Estimated by a model fitted to DFT

Within ML-HSE06, the P-on-Si substitution in the first coordination shell of one Ag atom in place of a host Si atom in diamond cubic Si (Fd-3m) is found to have a binding energy (positive if they attract) (Ag_Si(0) + P_Si(+1) → Ag_Si–P_Si(+1)) of 0.68 eV. Within surrogate HSE06, the C_O-In_Ce pair in fluorite CeO2 is found to have a binding energy in the neutral charge state of 2.94 eV. Within ML-predicted HSE06, Li on Si's site next to Zn on Si's site in α-quartz SiO2 is found to have a binding energy (positive if they attract) (Li_Si(-2) + Zn_Si(-2) → Li_Si–Zn_Si(-4)) of -1.75 eV. Within ML-predicted HSE06, Ge on Hf's site next to interstitial N in HfZrO4 (Pc) (an ordered alloy) is found to have a binding energy of the pair in charge state +3 of 1.47 eV. The Ti-on-Si substitution paired with substitutional Se on the N site at nearest-neighbour distance in orthorhombic Si2N2O was studied in ML-estimated HSE06, where its neutral-state association energy equals 2.33 eV. Within estimated HSE06, Mo at a site normally held by Zn in the first coordination shell of Hf at a site normally held by Zn in zinc-blende ZnTe is found to have a binding energy (positive if they attract) (Hf_Zn(+2) + Mo_Zn(0) → Hf_Zn–Mo_Zn(+2)) of 0.21 eV. Lu substituting for Zn in the first coordination shell of P at a site normally held by O in wurtzite ZnO was studied in ML-estimated HSE06, where its E_B (neutral) equals 1.57 eV. Na on Hf's site next to Se on O's site in HfO2 (Pca21) was studied in ML-HSE06 (remark: shallow levels aren't counted), where its E(+3/+1) − E_VBM equals 1.42 eV.